Approximate values from a learned model for real and hypothetical materials:

RbBi2Cl7 (P-1, No. 2) by ML-r2SCAN+rVV10 and r2SCAN -> ⟨ħω_LO⟩ 23.8 meV
Ni6PtO8 (Fm-3m, No. 225) by ML-r²SCAN -> ⟨ħω_LO⟩ 63.2 meV
RbBSe3 (P21/c, No. 14) by ML-r2SCAN+rVV10 and r2SCAN -> ⟨ħω_LO⟩ 13.7 meV
ScSiS3 (P-31m, No. 162) by ML-r2SCAN+rVV10 and r2SCAN -> ⟨ħω_LO⟩ 44.2 meV